Estimated by a model fitted to DFT

At the estimated r²SCAN+rVV10 level, the cubic GaP(110)/trigonal CaZn2P2(0001) interface shows a separation work of 0.6 J/m². According to estimated r²SCAN+rVV10, the cubic ZrN(100)/hcp Er(10-11) interface has a separation work of 2.4 J/m². At the estimated r²SCAN+rVV10 level, Li(110) on Ti5Si3(10−10) (Mn5Si3 structure) (remark: this method has passed no lab check, and failed one on pairs that react) shows an ideal work of separation (W_sep) of 2 J/m². At the estimated r²SCAN+rVV10 level, P-3m1 Sc2C(0001) on I4/mmm Bi2O2Te(112) (remark: this method failed a lab check: work of separation) shows a separation work of 4.1 J/m². According to estimated r²SCAN+rVV10, the L12 ThRh3(100)/orthorhombic TiGe2(001) interface has a separation work of 4.5 J/m². According to estimated r²SCAN+rVV10, the cubic K2O(111)/trigonal SrGeTeO6(11-22) interface has a separation work of 0.8 J/m². At the estimated r²SCAN+rVV10 level, the body-centered cubic W(111)/rhombohedral MgAl2Se4(0001) interface (remark: this method failed a lab check: work of separation) shows a separation work of 0.9 J/m². At the estimated r²SCAN+rVV10 level, the fcc Cu(100)/monoclinic In2Ge2O7(110) interface (remark: this method failed a lab check: work of separation) shows a separation work of 1.5 J/m². According to estimated r²SCAN+rVV10, R-3m RbLuO2(0001) on Cmcm CsCuO(110) has a separation work of 0.5 J/m². At the estimated r²SCAN+rVV10 level, the cubic YIr2(111)/L12 NbRh3(100) interface shows a separation work of 4.1 J/m². At the estimated r²SCAN+rVV10 level, brookite-type TiO2(001) covered by CuAu(101) (remark: this method failed a lab check: a work of adhesion's change between two substrates) shows an ideal work of separation (W_sep) of 0.8 J/m². According to estimated r²SCAN+rVV10, the rhombohedral NaHoS2(10-14)/cubic CsPbCl3(100) interface has a separation work of 0.6 J/m². At the estimated r²SCAN+rVV10 level, Fd-3m ZrMo2(111) on I4/mcm Zr2Ni(110) shows a separation work of 5.4 J/m². At the estimated r²SCAN+rVV10 level, the CrSi2-type TaGe2(0001)/chalcopyrite MgGeAs2(001) interface (remark: this method failed a lab check: work of separation) shows a separation work of 1.7 J/m². At the estimated r²SCAN+rVV10 level, the β-Co(100)/trigonal CaMg2N2(10-11) interface (remark: this method failed a lab check: work of separation) shows a separation work of 1 J/m². At the estimated r²SCAN+rVV10 level, the hexagonal MoC(10-10)/tetragonal Sn(100) interface shows a separation work of 1.9 J/m². According to estimated r²SCAN+rVV10, I4/mmm Pt2Si(100) on I4/mmm K2UO4(001) (remark: this method failed a lab check: work of separation) has a separation work of 0.5 J/m². According to estimated r²SCAN+rVV10, P63/mmc Na3P(0001) on Fd-3m C(111) has a separation work of 1.3 J/m². According to estimated r²SCAN+rVV10, Mo2N(100) covered by Na(110) (remark: this method has passed no lab check, and failed one on pairs that react) has an ideal work of separation (W_sep) of 1.1 J/m². According to estimated r²SCAN+rVV10, the tetragonal Ta4N5(001)/orthorhombic RuSb2(010) interface (remark: this method failed a lab check: work of separation) has a separation work of 1.4 J/m². At the estimated r²SCAN+rVV10 level, NbN(110) covered by Cd(0001) (remark: this method has passed no lab check, and failed one on pairs that react) shows an ideal work of separation (W_sep) of 1.9 J/m². At the estimated r²SCAN+rVV10 level, the cubic ZrN(100)/cubic Si(111) interface (remark: this method failed a lab check: work of separation) shows a separation work of 2.3 J/m². According to estimated r²SCAN+rVV10, the rhombohedral MgCN2(01-12)/hexagonal ZnO(10-10) interface has a separation work of 1.5 J/m². At the estimated r²SCAN+rVV10 level, Ta-ended ε-TaN-type TaN(0001) covered by Rh(111) (remark: this method has passed no lab check, and failed one on pairs that react) shows an ideal work of separation (W_sep) of 6.8 J/m².